Task: estimate the ML-r2SCAN+rVV10 result for AlMo3Te3 (P-3).
Answer: rigidity modulus 22.6 GPa

Task: estimate the ML-r2SCAN+rVV10 result for a Cs2OSiTe2(11-1) slab (C2/m).
Answer: valence band maximum below the vacuum level 4.23 eV

Q: What does ML-r2SCAN give for crystalline La3HfN4 deposited on Al2O3 (remark: a learned potential made the glass)?
A: The unrelaxed interfacial separation energy per unit area is 2.21 J m-2.

Q: What does an ML model of a dielectric-dependent hybrid + SOC give for the junction between β-AlIn0.25Ga0.75O3 and β-In0.25Ga1.75O3 on β-Al0.75Ga1.25O3(010) (remark: this method failed a lab check)?
A: The Ev(β-AlIn0.25Ga0.75O3) - Ev(β-In0.25Ga1.75O3) is -0.05 eV.

Q: What does ML-r2SCAN give for an Ag8Pd(411) slab (I4/mmm)?
A: The work function is 4.34 eV.

Task: estimate the ML-r2SCAN result for the (210) surface of ZnBeGe2N4 (Pc).
Answer: specific surface energy 2.01 J m-2

Q: What does ML-r2SCAN give for Se as a dilute alloying solute in face-centered cubic rhodium?
A: The heat of solution ΔH_sol from the pure element is 1.02 eV.

Task: estimate the ML-r2SCAN result for In3Y2Zr (P4/mmm).
Answer: rigidity modulus 33.9 GPa

Task: estimate the ML-r2SCAN+rVV10 with HSE06 band edges result for Pt(111) on LiYF4(112) (scheelite structure).
Answer: n-SBH 5.24 eV

Task: estimate the ML-r2SCAN result for a neutral Ni vacancy in Ni3Ge (P63/mmc) (Ni-rich).
Answer: formation energy E_f 0.77 eV

Task: estimate the ML-r2SCAN result for Ba6Al3AgBiAu10 (C2/m).
Answer: estimated band-gap energy 0.00 eV

Q: What does ML-r2SCAN give for CdSb2Sr (P-1)?
A: The bulk modulus B0 is 37.6 GPa.